Estimated by a model fitted to DFT

[ML-predicted r2SCAN+rVV10] Pm3̄m MgAg(111)/Pm3̄m ZrRh₃(111) stack: work of separation (WoS) = 2.9 J/m2
[ML-predicted r2SCAN+rVV10] Pm3̄m Fe₄N(111)/Fm3̄m PbTe(100) stack (remark: this method failed a lab check: work of separation): work of separation (WoS) = 1.86 J/m2
[ML-predicted r2SCAN+rVV10] Cmcm TiSi₂(010)/Fm3̄m Na₂Te(110) stack (remark: this method failed a lab check: work of separation): work of separation (WoS) = 0.94 J/m2
[ML-predicted r2SCAN+rVV10] P63/mmc Cr2AlC(0001) on Cmcm SrSn(010): work of separation (WoS) = 1.82 J/m2
[ML-predicted r2SCAN+rVV10] R3̄m Bi₄Se₃(0001)/I4/mmm TiAl₃(001) stack: work of separation (WoS) = 1.81 J/m2
[ML-predicted r2SCAN+rVV10] P6₃mc KSnAs(101̄0)/F4̄3m AlAs(100) stack: work of separation (WoS) = 0.83 J/m2
[ML-predicted r2SCAN+rVV10] Cmcm Sr3Sn2O7(100) on F-43m CdS(110): work of separation (WoS) = 0.61 J/m2
[ML-predicted r2SCAN+rVV10] Y(0001) in contact with Sr-ended SrHfO₃(101) (orthorhombic perovskite type) (remark: this method failed a lab check: a work of adhesion's change between two substrates): interfacial cleavage energy = 1.4 J/m2
[ML-predicted r2SCAN+rVV10] P6̄2m TaN(101̄1)/P2₁/c TaON(100) stack (remark: this method failed a lab check: work of separation): work of separation (WoS) = 2.58 J/m2
[ML-predicted r2SCAN+rVV10] P6₃/mmc Ti(101̄1)/R3̄ Mo₃Te₄(011̄2) stack: work of separation (WoS) = 2.12 J/m2
[ML-predicted r2SCAN+rVV10] Fd3̄m LaMg₂(100)/P6₃/mmc Ti(0001) stack: work of separation (WoS) = 2.54 J/m2
[ML-predicted r2SCAN+rVV10] Fm3̄m ZrN(100)/Cmce KO(010) stack (remark: this method failed a lab check: work of separation): work of separation (WoS) = 0.89 J/m2
[ML-predicted r2SCAN+rVV10] P3̄m1 La₂O₃(0001)/P2/c GdTaO₄(010) stack: work of separation (WoS) = 1.53 J/m2
[ML-predicted r2SCAN+rVV10] Fm-3m VH2(110) on Fm-3m Rb2SnCl6(110) (remark: this method failed a lab check: work of separation): work of separation (WoS) = 1.09 J/m2
[ML-predicted r2SCAN+rVV10] I4/mcm SrS₂(001)/Ima2 Ba₂In₂O₅(100) stack: work of separation (WoS) = 2.34 J/m2
[ML-predicted r2SCAN+rVV10] Fm3̄m LaTe(100)/Pm3̄m BaSnO₃(100) stack (remark: this method failed a lab check: work of separation): work of separation (WoS) = 2.44 J/m2
[ML-predicted r2SCAN+rVV10] P6/mmm MgB₂(101̄0)/I4/mcm KInTe₂(110) stack (remark: this method failed a lab check: work of separation): work of separation (WoS) = 1.36 J/m2
[ML-predicted r2SCAN+rVV10] Pm-3m Fe4N(111) on Fddd RuGa2(001) (remark: this method failed a lab check: work of separation): work of separation (WoS) = 3.99 J/m2
[ML-predicted r2SCAN+rVV10] Fm-3m YSb(100) on P63/mcm Y5Ge3(10-10): work of separation (WoS) = 1.51 J/m2
[ML-predicted r2SCAN+rVV10] Pn3̄m Cu₂O(110)/Fm3̄m Li₂Se(110) stack: work of separation (WoS) = 1.21 J/m2
[ML-predicted r2SCAN+rVV10] Pnma Ir2Si(001) on P63mc MoN(10-11): work of separation (WoS) = 3.42 J/m2
[ML-predicted r2SCAN+rVV10] P4₂/mmc PtS(101)/P4/mmm K₂PtCl₄(201) stack: work of separation (WoS) = 0.49 J/m2
[ML-predicted r2SCAN+rVV10] P4/mmm MnPt(101)/Fm3̄m Au(111) stack: work of separation (WoS) = 2.68 J/m2
[ML-predicted r2SCAN+rVV10] Pnma Ni₂Ge(100)/I4/mmm Y₂BiO₂(101) stack: work of separation (WoS) = 1.6 J/m2